{"formula": "BiZnAlTe4", "sg": "P4/nnc", "case": "(103) surface", "xc": "ML-r²SCAN+rVV10", "surface energy [J/m2]": 0.4}
{"formula": "amorphous Si–As–Te–Se (7 at.% Si, 14 at.% As, 25 at.% Te and 54 at.% Se)", "xc": "ML-r²SCAN+D3", "remark": "a learned potential made the glass", "formation energy [eV/atom]": 0.0}
{"formula": "ScSnSe₃", "sg": "R3̄, rhombohedral", "xc": "ML-r²SCAN+rVV10", "predicted band gap [eV]": 0.5}
{"formula": "amorphous Ni54B46 oxide", "xc": "ML-r²SCAN with HSE06's shift", "remark": "a learned potential made the glass; this method failed a lab check", "predicted Tauc gap [eV]": 4.7}
{"formula": "LaY₂ScB₂O₉", "sg": "Pc, monoclinic", "case": "oxygen vacancy diffusion, ion charge: -2, path: the easiest", "xc": "ML-r²SCAN on a learned potential's paths", "migration barrier [eV]": 0.5}
{"formula": "rubidium chloride (110)/vanadium pentoxide (001) stack", "xc": "ML-r²SCAN+rVV10 with HSE06 band edges", "valence offset (film less substrate) [eV]": 1.8}
{"formula": "ordered K₀.₆₂₅Na₀.₃₇₅Cl", "sg": "R3̄m, rhombohedral", "xc": "ML-r²SCAN+rVV10", "hole mass [m_e]": 4}
{"formula": "La2NiGe2", "sg": "C2/m", "xc": "ML-r²SCAN", "shear modulus [GPa]": 36}